Learned estimates of DFT results (not calculations):

ML-HSE06 with spin–orbit coupling run on In0.3125Al0.4375Ga0.25As0.8125Sb0.1875/In0.4375Ga0.5625P on Ge(110) (remark: this method failed a lab check) finished: conduction band offset of In0.4375Ga0.5625P with respect to In0.3125Al0.4375Ga0.25As0.8125Sb0.1875 = 0.16 eV
ML-r2SCAN+rVV10 run on MgGeP2 (110) on Co2Si (001) (remark: this method failed a lab check) finished: W_sep = 2.52 J/m2